Estimated by a model fitted to DFT

VTc(110) on top of LaGa2(10-12) / ML-r2SCAN+rVV10 / work of separation: 3.2 J m-2
Fm-3m GeTe(100) on F-43m SiC(110) / ML-r2SCAN+rVV10 / work of separation: 1.57 J m-2
Cmcm CaAg(010) on Pm-3m NiAl(110) / ML-r2SCAN+rVV10 / work of separation: 1.89 J m-2
Ru(0001) on top of NbRh3(111) / ML-r2SCAN+rVV10 / work of separation: 5.78 J m-2
Pd16S7(110) on top of RuO2(100) / ML-r2SCAN+rVV10 / work of separation: 1.76 J m-2
ScS(100) on top of tetragonal BaTiO3(100) / ML-r2SCAN+rVV10 (remark: this method failed a lab check: work of separation) / work of separation: 1.49 J m-2
Pm-3m TbMg(100) on Pbam Ru5Si3(110) / ML-r2SCAN+rVV10 / work of separation: 3.92 J m-2
Im-3m Li(111) on P63/mcm Zr5Al3C(0001) / ML-r2SCAN+rVV10 / work of separation: 2.08 J m-2
YNi2(110) on top of In(001) / ML-r2SCAN+rVV10 / work of separation: 2.63 J m-2
Pm-3m LuPd(110) on Pm-3m ErMg(111) / ML-r2SCAN+rVV10 / work of separation: 2.34 J m-2
Fm-3m Ni(100) on Pnma ThS2(001) / ML-r2SCAN+rVV10 (remark: this method failed a lab check: work of separation) / work of separation: 2.38 J m-2
Au(111) on top of LaRh(010) / ML-r2SCAN+rVV10 / work of separation: 2.26 J m-2